Q: What does ML-r2SCAN+rVV10 with HSE06 band edges give for the PdBi2/1L MoSSe (Se side down) junction (remark: this method failed a lab check)?
A: The n-type Schottky barrier height is 0.51 eV.

Q: What does ML-r²SCAN give for amorphous As90Y5Mg5 oxide (remark: a learned potential made the glass)?
A: The energy of formation (E_form) is -1.92 eV/atom.

Task: estimate the ML-r²SCAN result for Ag4AuZn3 (101) (#25).
Answer: work function φ 4.40 eV

Q: What does ML-r²SCAN give for HfSnO4 (310) (#109) (from the bulk band edges)?
A: The ionization energy is 7.67 eV.

Q: What does ML-r²SCAN give for amorphous Si0.45Sr0.44Ta0.11O1.3N0.21 (remark: a learned potential made the glass)?
A: The energy of formation (E_form) is -2.86 eV/atom.

Task: estimate the ML-r²SCAN result for LaAg2Ga2 (112) (#139).
Answer: work function φ 3.88 eV

Q: What does ML-r²SCAN give for C10H19NO (#4)?
A: The CBM effective mass is 4.0 mₑ.

Q: What does ML-r²SCAN give for Rb3LaTaNb3B2O16 (Ima2) (remark: without LO-TO splitting)?
A: The ω_max(Γ) is 1253 cm-1.

Q: What does ML-HSE give for the point defect Cl_O in indium titanate (#62) (remark: further charges may be stable)?
A: The (+1/0) thermodynamic transition level above the valence band edge is 3.71 eV.

Task: estimate the ML-r²SCAN result for the Au/AlN(10-10) interface.
Answer: γ_int 2.01 J/m^2

Q: What does ML-r²SCAN give for AgGa2Al2 (10-17) (#166)?
A: The work function φ is 4.19 eV.

Task: estimate the ML-r2SCAN+U+rVV10 result for Li2FeScSi4O12 (#5).
Answer: CBM effective mass 48 mₑ

Q: What does ML-r2SCAN on a learned potential's paths give for Na migration by the interstitial mechanism in Na7Nb8AgS3O21 (P-4m2) (charge: 1, path: the easiest)?
A: The diffusion energy barrier is 0.49 eV.

Q: What does ML-r²SCAN give for zirconium in platinum at 750 K?
A: The grain boundary segregation free energy is -0.16 eV.

Q: What does ML-r2SCAN+rVV10 with HSE06 band edges give for the point defect Al_Zn in ordered Cd0.5Zn0.5Te (#122) (at the allowed chemical potentials that minimize its formation energy) (remark: further charges may be stable)?
A: The defect formation energy E^f for a mid-gap Fermi level is 0.02 eV.

Task: estimate the ML-r2SCAN+rVV10 with HSE06 band edges result for the Ir(111)/PbF2(111) interface.
Answer: n-type Schottky barrier height 2.92 eV

Q: What does ML-r2SCAN with HSE06 band edges give for the point defect Ba_i in BaSrW2O8 (#82) (at the allowed chemical potentials that minimize its formation energy) (remark: further charges may be stable)?
A: The defect formation energy E^f for a mid-gap Fermi level is 2.49 eV.

Q: What does ML-r2SCAN+rVV10 with HSE06 band edges give for Au(111) on Li2CO3(001) (zabuyelite structure)?
A: The n-type Schottky barrier height is 4.66 eV.

Q: What does ML-r2SCAN+rVV10 with HSE06 band edges give for orthorhombic perovskite NaMgF3(001) on an orthorhombic Zn2SnO4(100) [spinel (110)] substrate?
A: The valence band offset Ev(NaMgF3) − Ev(Zn2SnO4) is -3.55 eV.

Q: What does ML-r2SCAN on a learned potential's paths give for O vacancy (V_O) diffusion in zirconium monoxide (#189) (path: the easiest)?
A: The diffusion energy barrier is 3.27 eV.

Q: What does ML-RPBE give for BaCaNi (001) (#12)?
A: The ΔE_OOH* (RPBE) is 1.72 eV.

Q: What does ML-GGA-PBEsol give for the (11-20) surface of La5AgSb3 (P63/mcm)?
A: The work function φ is 3.29 eV.

Q: What does ML-r2SCAN+rVV10 give for Cmcm ScSi(010) on Ia-3 Dy2O3(110) (remark: this method failed a lab check)?
A: The W_sep is 1.53 J/m^2.

Q: What does ML-r²SCAN give for La2ScAg2SbS7 (#150) (remark: without LO-TO splitting)?
A: The ω_max(Γ) is 326 cm-1.

Q: What does ML-r²SCAN give for HfMnAs2 (#164)?
A: The elastic shear modulus is 55 GPa.

Task: estimate the ML-r²SCAN result for Sr4VGa (#11).
Answer: elastic shear modulus 9.9 GPa

Task: estimate the ML-r2SCAN+rVV10 result for amorphous HfO2-ZrO2-BaO (molar ratio 55:38:7) (remark: a learned potential made the glass).
Answer: mass density (ρ) 7.58 g/cc

Task: estimate the ML-r2SCAN and r2SCAN+rVV10 result for K3CdCl5 (I4/mcm).
Answer: εs 6.8

Task: estimate the ML model of a learned potential result for amorphous Al80Y15Ti5 oxynitride with 9% N.
Answer: mass density (ρ) 3.41 g/cc

Task: estimate the ML-HSE06+SOC result for the Si1−xGex (x = 0.5625)/Si1−xGex (x = 0.40625) heterojunction on Si0.5Ge0.5(001) (remark: this method failed a lab check).
Answer: conduction band offset Ec(Si0.59375Ge0.40625) − Ec(Si0.4375Ge0.5625) -0.13 eV

Q: What does ML-r²SCAN give for Zn2InSbSe2 (Cm)?
A: The orientation-averaged linear expansion coefficient α(300 K) is 8.0 10⁻⁶/K.

Task: estimate the ML-r²SCAN result for Cs4(CN)Br3 (#39).
Answer: E_f -1.44 eV/atom